Properties predicted by machine learning for real and hypothetical materials

According to ML-r2SCAN+rVV10 with HSE06 band edges, the ZrSiTe–1L-h-BN interface (remark: this method failed a lab check) has an electron barrier of 3.74 eV.
At the ML-r2SCAN+rVV10 with HSE06 band edges level, the V(110)–1L-Sb2Te3 interface (remark: this method failed a lab check) shows an electron barrier of -0.18 eV.
At the ML-r2SCAN+rVV10 with HSE06 band edges level, the Bi(0001)–1L-ZrSe2 interface (remark: this method failed a lab check) shows an electron barrier of 0.20 eV.
At the ML-r2SCAN+rVV10 with HSE06 band edges level, the TiTe2–1L-ZrS2 interface (remark: this method failed a lab check) shows an electron barrier of 0.28 eV.
According to ML-r2SCAN+rVV10 with HSE06 band edges, the NiTe2–1L-InSe interface (remark: this method failed a lab check) has an electron barrier of 0.55 eV.
At the ML-r2SCAN+rVV10 with HSE06 band edges level, monolayer PtS2 on As(0001) (remark: this method failed a lab check) shows an electron barrier of 0.43 eV.
According to ML-r2SCAN+rVV10 with HSE06 band edges, the Os(10-10)–1L-HfS2 interface (remark: this method failed a lab check) has an electron barrier of 0.56 eV.
At the ML-r2SCAN+rVV10 with HSE06 band edges level, the Pd(111)–1L-GaTe interface (remark: this method failed a lab check) shows an electron barrier of 0.97 eV.
According to ML-r2SCAN+rVV10 with HSE06 band edges, the CoSi2(110)–1L-α-In2Se3 (octahedral In down) interface (remark: this method failed a lab check) has an electron barrier of -0.17 eV.
According to ML-r2SCAN+rVV10 with HSE06 band edges, the ZrSiS–1L-WSe2 interface (remark: this method failed a lab check) has an electron barrier of 1.35 eV.
According to ML-r2SCAN+rVV10 with HSE06 band edges, the Pt(111)–1L-InSe interface (remark: this method failed a lab check) has an electron barrier of 0.65 eV.
According to ML-r2SCAN+rVV10 with HSE06 band edges, monolayer ZrS2 on Ir(100) (remark: this method failed a lab check) has an electron barrier of 0.75 eV.
At the ML-r2SCAN+rVV10 with HSE06 band edges level, monolayer MoSSe (Se side down) on NbSe2 (remark: this method failed a lab check) shows an electron barrier of 1.73 eV.
According to ML-r2SCAN+rVV10 with HSE06 band edges, the Co(0001)–1L-ZrS2 interface (remark: this method failed a lab check) has an electron barrier of 0.41 eV.
According to ML-r2SCAN+rVV10 with HSE06 band edges, monolayer WSe2 on NbSe2 (remark: this method failed a lab check) has an electron barrier of 1.85 eV.
At the ML-r2SCAN+rVV10 with HSE06 band edges level, the Zn(0001)–1L-SnSe2 interface (remark: this method failed a lab check) shows an electron barrier of 0.05 eV.